Surrogate-model predictions

[surrogate r2SCAN+rVV10] I41md NbAs(001) on P63/mmc Ru(10-10): ideal work of separation = 5.4 J/m2
[surrogate r2SCAN+rVV10] R-3m Sb (0001) on a Fm-3m LiCl (100) substrate (remark: this method failed a lab check: work of separation): ideal work of separation = 0.3 J/m2
[surrogate r2SCAN+rVV10] C2/m NbTe2(10-1) on P21212 As2SO6(001) (remark: this method failed a lab check: work of separation): ideal work of separation = 0.2 J/m2
[surrogate r2SCAN+rVV10] Pnma Ba3GeO (010) on a Fd-3m MgSc2S4 (100) substrate: ideal work of separation = 1.8 J/m2
[surrogate r2SCAN+rVV10] I4/mmm Gd2BiO2 (001) on a Pnma Ir2Si (001) substrate: ideal work of separation = 3.3 J/m2
[surrogate r2SCAN+rVV10] Fm-3m Ag(111) on Fd-3m Bi2Ru2O7(110): ideal work of separation = 1.4 J/m2
[surrogate r2SCAN+rVV10] P4_2/mnm MoO2 (100) on a C2/c SnNb2O6 (100) substrate (remark: this method failed a lab check: work of separation): ideal work of separation = 0.6 J/m2
[surrogate r2SCAN+rVV10] Cmcm ZrTe5 (010) on a R-3m RbTmS2 (0001) substrate (remark: this method failed a lab check: work of separation): ideal work of separation = 0.4 J/m2
[surrogate r2SCAN+rVV10] Cmcm HfGe2 (010) on a P4_2/ncm AuBr (001) substrate (remark: this method failed a lab check: work of separation): ideal work of separation = 0.8 J/m2
[surrogate r2SCAN+rVV10] Pm-3m NbRh3 (100) on a Fddd TiSi2 (111) substrate: ideal work of separation = 4.7 J/m2
[surrogate r2SCAN+rVV10] P63/mmc Tc(10-10) on Fm-3m Al(110): ideal work of separation = 3.7 J/m2
[surrogate r2SCAN+rVV10] Fm-3m LiF (100) on a R-3m RbPrSe2 (10-11) substrate: ideal work of separation = 0.2 J/m2
[surrogate r2SCAN+rVV10] I-42m Cu2CdGeTe4 (001) on a Pm-3m BaZrO3 (100) substrate: ideal work of separation = 0.8 J/m2
[surrogate r2SCAN+rVV10] P6322 Ni3N(0001) on P-3m1 Ni2In3(10-10): ideal work of separation = 3.3 J/m2
[surrogate r2SCAN+rVV10] Pmmn TaNi3 (010) on a P-3m1 SrMg2As2 (10-11) substrate (remark: this method failed a lab check: work of separation): ideal work of separation = 2.1 J/m2
[surrogate r2SCAN+rVV10] Fd-3m Fe3O4 (110) on a Fm-3m Li2Se (110) substrate (remark: this method failed a lab check: work of separation): ideal work of separation = 1.4 J/m2